Surrogate-model predictions

ML-HSE06 run on 4H-SiC (P63mc), Al_Si substitution paired with an extra, interstitial Cr atom finished: stabilization energy of the pair in Al_Si(-1) + Cr_i(+1) → Al_Si–Cr_i(0) = 0.85 eV
estimated HSE06 run on α-quartz SiO2, V_O-K_i complex (remark: shallow levels aren't counted) finished: (0/-1) level measured from the valence band maximum = 6.39 eV
ML-predicted r2SCAN run on GaAs (F-43m), W migration by the vacancy mechanism, zinc-blende, on Ga's site, paired with a vacancy of Ga, charge 0 finished: rate-limiting migration barrier = 2.27 eV
ML-HSE06 run on wurtzite ZnO, Sr on the Zn site beside substitutional Li on the Zn sublattice (remark: shallow levels aren't counted) finished: ε(0/-1) referenced to the valence band edge = 0.36 eV
surrogate HSE06 run on zinc-blende BAs, Ge atom occupying a B site next to a Sn atom occupying a B site finished: binding energy (positive if they attract) (Fermi level at mid-gap) = -0.64 eV
surrogate HSE06 run on In0.5Ga0.5As, with In and Ga in alternate (001) planes (the real alloy is mostly random), F_As-Y_Ga pair finished: charge-neutral pair binding energy = 1.09 eV
ML-r2SCAN run on GaN, vacancy-assisted As on Ga sites (with V_Ga) [-1], wurtzite finished: migration enthalpy = 2.9 eV
ML-estimated HSE06 run on Si2N2O, interstitial P in the +3 charge state, orthorhombic finished: long-range migration barrier = 1.38 eV
surrogate HSE06 run on c-Si, K_Si substitution paired with a H_i interstitial finished: binding energy (attraction positive) for K_Si(0) + H_i(+1) → K_Si–H_i(+1) = 1.53 eV
ML-HSE06 run on zinc-blende GaSb (F-43m), Ca_Ga-Cl_i pair (remark: shallow levels aren't counted) finished: 0/-2 level relative to the VBM = 0.61 eV
surrogate HSE06 run on YOF, Ru in interstitial configuration in charge state +4, rhombohedral finished: hopping barrier for long-range diffusion = 2.46 eV
ML-HSE06 run on rutile GeO2, Sb on Ge's site next to Zn on Ge's site (remark: shallow levels aren't counted) finished: E(0/-1) − E_VBM = 0.89 eV
surrogate HSE06 run on β-Ga2O3, Mg_Ga-Ni_Ga pair finished: binding energy (positive if they attract) (Fermi level at mid-gap) = -0.38 eV
estimated HSE06 run on c-BN, F on N's site next to Sn on B's site finished: binding energy (positive if they attract) (F_N(0) + Sn_B(+1) → F_N–Sn_B(+1)) = 2.65 eV
ML-HSE06 run on bixbyite In2O3, Be on In's site next to Sn on In's site finished: stabilization energy of the pair in Be_In(0) + Sn_In(+1) → Be_In–Sn_In(+1) = 0.15 eV
surrogate HSE06 run on 2H-WSe2, Mo-on-W substitution as a nearest neighbour of Re at a site normally held by W (remark: shallow levels aren't counted) finished: E(0/-1) − E_VBM = 1.44 eV
ML-HSE06 run on ZnSe (F-43m), Au in interstitial configuration in charge state -1, zinc-blende finished: diffusion barrier = 0.75 eV
estimated HSE06 run on monoclinic HfO2, substitutional Sn on the Hf site directly beside one N atom in an interstitial position finished: binding energy with the Fermi level at the host's own trapped hole's level = 0.5 eV
ML-predicted HSE06 run on w-AlN, complex of Ba occupying one Al site and As on the N sublattice at nearest-neighbour separation finished: binding energy (positive if they attract) (As_N(+1) + Ba_Al(0) → As_N–Ba_Al(+1)) = 1.63 eV
estimated r2SCAN run on ZrO2 (P21/c), Ga migration by the interstitial mechanism, monoclinic, charge -1 finished: migration energy = 2.12 eV
ML-estimated HSE06 run on diamond, B on C's site next to interstitial H finished: binding energy for E_F pinned at mid-gap = 0.96 eV
ML-estimated HSE06 run on bulk 2H-MoS2, In on Mo's site next to interstitial Na finished: binding energy (positive if they attract) (In_Mo(-1) + Na_i(+1) → In_Mo–Na_i(0)) = 0.48 eV
estimated HSE06 run on germanium, nearest-neighbour pair of one Al atom in place of a host Ge atom and the Co interstitial finished: binding energy evaluated at the valence band's top = 0.5 eV
ML-estimated r2SCAN run on LiTaO3, Hf_i carrying total charge +2, rhombohedral finished: energy barrier for diffusion (excluding formation) = 2.05 eV
surrogate HSE06 run on anatase TiO2, P-on-Ti substitution as a nearest neighbour of interstitial C (remark: shallow levels aren't counted) finished: transition level above valence band (+3/+1) = 3.23 eV
ML-estimated HSE06 run on SnO2 (P42/mnm), interstitial W [+4], rutile finished: migration barrier = 1.57 eV
ML-estimated HSE06 run on α-Al2O3, nearest-neighbour pair of one Mn atom in an interstitial position and one Ca atom in place of a host Al atom (remark: shallow levels aren't counted) finished: transition level above valence band (+2/+1) = 2.24 eV
ML-HSE06 run on zircon-type ZrSiO4, Ca_Zr-Zn_Zr complex (remark: shallow levels aren't counted) finished: transition level above valence band (-1/-2) = 1.25 eV
ML-r2SCAN run on GaP (F-43m), interstitial B atom in the +3 charge state, zinc-blende finished: migration barrier = 1.19 eV
ML-predicted HSE06 run on β-Si3N4, Re occupying one Si site as a nearest neighbour of Al at a site normally held by Si finished: reaction energy gain for Al_Si(-1) + Re_Si(0) → Al_Si–Re_Si(-1) = 0.07 eV
surrogate r2SCAN run on Ni (Fm-3m), Pt on the Ni site paired with a Ni vacancy, fcc finished: migration barrier = 1.42 eV
ML-estimated r2SCAN run on ZnS (F-43m), interstitial tungsten diffusion, zinc-blende, charge 0 finished: migration barrier = 1.16 eV